Crystal	Space group	Method	Mean acoustic wave velocity [km s⁻¹]
IrAu2Zn3	P4/mmm	ML-r2SCAN	1.93
NaCu2MgO2(SeO4)2	No. 1	ML-r2SCAN	2.68
Sr5Mg4Al	No. 123	ML-r2SCAN	2.59
CaIrTi	P-6m2	ML-r2SCAN	2.05